| compound | space group | system | method | remark | result |
|---|---|---|---|---|---|
| LiBi₃O₄I₂ | Amm2, No. 38 | - | ML-DFT (r2SCAN) | - | electron effective mass 0.4 mₑ |
| CaYZn₄ | Immm, No. 71 | pair of Y_Zn and Zn_Y antisite defects, charge: 0 | ML-DFT (r2SCAN) | - | E_f (close antisite pair) 2.1 eV |
| InPt5Si | P4/mmm | Pt migration by the interstitial mechanism, path: the easiest | ML-r2SCAN on a learned potential's paths | - | migration barrier 0.9 eV |
| LaTa₂InSi₂ | I4/mmm, No. 139 | pair of Ta_Si and Si_Ta antisite defects, charge: 0 | ML-DFT (r2SCAN) | - | E_f (close antisite pair) 2.8 eV |
| MnNbCo₂Ni₄ | C2/m, No. 12 | - | ML-DFT (r2SCAN) | - | plasma frequency ωp 3.2 eV |
| Sr₄GeAs₄ | P4̄3n, No. 218 | - | ML-r2SCAN+rVV10 | - | average LTC at 300 K excluding isotope scattering, from r2SCAN Boltzmann transport calculations 2.1 W/m-K |
| a-Hf–Ta–La–Si–O (23 at.% Hf, 4 at.% Ta, 3.7 at.% La, 2.7 at.% Si and 66.7 at.% O) | - | - | ML-r2SCAN with HSE06's shift | a learned potential made the glass; this method failed a lab check | predicted Tauc bandgap Eg 5.2 eV |
| Ni₃Tc electrode on amorphous hafnium silicate, interfacial oxygen 4.5 nm⁻² | - | - | ML-DFT (r2SCAN) | a learned potential made the glass; this method failed a lab check | eWF 5.3 eV |
| Y2Si2O7 | P21/c | Sr on Y's site, in the growth that favours it most | ML-r2SCAN with HSE06 band edges | further charges may be stable | defect formation energy with EF halfway between the VBM and CBM 0.0 eV |
| vanadium diselenide/1L bismuth oxyiodide | - | - | ML-r2SCAN+rVV10 | - | work per unit area to rigidly separate the interface 0.2 J/m^2 |
| amorphous Co60B26W14 | - | - | ML-DFT (r2SCAN) | a learned potential made the glass | mass density ρm 10.6 g cm⁻³ |
| calcium monoaluminate | Fd3̄m, No. 227 | point defect Mg(Ca), in the growth that favours it most | ML-r2SCAN with HSE06 band edges | further charges may be stable | defect formation energy with EF halfway between the VBM and CBM -0.2 eV |
| a-Ta–Al–La–O–N (21.9 at.% Ta, 10 at.% Al, 1.3 at.% La, 56.8 at.% O and 10 at.% N) | - | - | ML-DFT (r2SCAN) | a learned potential made the glass | ΔEf -2.7 eV atom⁻¹ |
| In5Ag5Pt3Rh3 | Cmmm | - | ML-DFT (PBEsol) | - | room-temperature resistivity 10 μΩ-cm |
| K₂Mg₃Mo₆O₁₆ | P3̄m1, No. 164 | - | ML-hybrid DFT (HSE06) | - | predicted band-gap energy 2.5 eV |
| HfVAl₂ | R3̄c, No. 167 | - | ML-DFT (r2SCAN) | - | plasma frequency ωp 2.7 eV |
| Fe₂CoNi | Pmmn, No. 59 | - | ML-hybrid DFT (HSE06) | - | predicted band-gap energy 0.0 eV |
| RbTaO3 | P63/mmc | - | ML-hybrid DFT (HSE06) | - | high-frequency dielectric constant 3.8 |
| amorphous P₀.₇Tm₀.₃O₁.₅ in contact with gallium nitride | - | - | ML-r2SCAN with hybrid band edges | a learned potential made the glass; this method failed a lab check; 4f levels left out | conduction band step from GaN to P₀.₇Tm₀.₃O₁.₅ 4.0 eV |
| NbB₇ (411) | Im3̄m, No. 229 | - | ML-DFT (r2SCAN) | - | surface energy σ 1.6 J/m^2 |
| Sn-terminated calcium stannate (010)/scandium trialuminide (111) interface | - | - | ML-r2SCAN+rVV10 | this method failed a lab check | interfacial cleavage energy 2.5 J/m^2 |
| cubic gold(111) contact on monoclinic yttrium niobate (010), coincidence cell 2 | - | - | ML-r2SCAN+rVV10 with HSE06 band edges | this method failed a lab check | Schottky barrier Φn 1.4 eV |
| Mg₆Zr₂C | R3̄m, No. 166 | - | ML-DFT (PBEsol) | - | modulus of elasticity in shear 32 GPa |
| TeY₂Zn | R3̄m, No. 166 | - | ML-DFT (r2SCAN) | - | compression modulus 61 GPa |
| La2Te4O11 | R3 | - | ML-r2SCANh | - | high-frequency dielectric constant 3.9 |
| Ca₆Y₄Hf₁₂Si₈Sn₉ (111) | P4/mmm, No. 123 | - | ML-DFT (r2SCAN) | - | surface energy σ 1.3 J/m^2 |
| a-Bi–Al–O (29.6 at.% Bi, 10.4 at.% Al and 60 at.% O) | - | - | ML-r2SCAN+rVV10 | a learned potential made the glass | energy of formation -1.8 eV atom⁻¹ |
| LiAg₃O₂ (021) | Ibam, No. 72 | from the bulk band edges | ML-hybrid DFT (HSE06) | - | valence band maximum below the vacuum level 5.5 eV |
| Mg₇Zn₃Ni₅O₁₅ (100) | P1, No. 1 | from the bulk band edges | ML-hybrid DFT (HSE06) | - | valence band maximum below the vacuum level 5.7 eV |
| BiGaGe₆O₁₆ | Pmmn, No. 59 | point defect V(Bi)×, Bi-rich | ML-DFT (r2SCAN) | - | ΔEf 9.0 eV |
| a-TiNiTeS (atomic ratio Ti:Ni:Te:S = 29:14:44:13) | - | - | ML-DFT (r2SCAN) | a learned potential made the glass | static dielectric constant 23 |
| Zr3MnNb3W | Immm | - | ML-DFT (r2SCAN) | - | predicted band-gap energy 0.0 eV |